Surrogate-model predictions

alpha-quartz GeO2 in P3121, Na replacing a Ge atom paired with S on the O site
functional: estimated HSE06
remark: shallow levels aren't counted
ε(+3/+2) − E_V: 1.44 eV

beta-Ga2O3 in C2/m, W_Ga substitutional defect paired with Cl on the O sublattice at nearest-neighbour distance
functional: estimated HSE06
remark: shallow levels aren't counted
(+3/+2) level measured from the valence band maximum: 1.94 eV

diamond-cubic Ge in Fd-3m, Te on the Ge site paired with a Li atom at an interstitial site
functional: ML-HSE06
remark: shallow levels aren't counted
transition level above valence band (+3/+1): 0.44 eV

4H-SiC, Nb_Si-Be_i pair
functional: estimated HSE06
remark: shallow levels aren't counted
E(+3/+2) − E_VBM: 0.67 eV

cubic BN, 1NN complex of F substituting for N with a vacancy left by a missing N atom
functional: ML-predicted HSE06
remark: shallow levels aren't counted
thermodynamic charge transition level (+2/+1) from the valence band: 2.58 eV

zinc-blende GaP, complex of interstitial H and one Na atom in place of a host Ga atom at nearest-neighbour separation
functional: estimated HSE06
remark: shallow levels aren't counted
location of ε(0/-1) above the valence band edge: 0.22 eV

rhombohedral LaAlO3 in R-3c, Li_Al-Sr_La pair
functional: estimated HSE06
remark: shallow levels aren't counted
-1/-2 level, VBM-referenced: 1.13 eV

wurtzite GaN, interstitial Ga next to interstitial Ga
functional: ML-estimated HSE06
remark: shallow levels aren't counted
ε(+1/0) above the valence band maximum: 2.83 eV